Machine-learning estimates, not calculations

{"formula": "β-Ga2O3", "sg": "C2/m", "case": "Al on Ga's site next to interstitial vanadium (V, which isn't a vacancy)", "xc": "ML-estimated DFT-HSE06", "binding energy (positive if they attract) (Fermi level at the host's own trapped hole's level) [eV]": 0.02}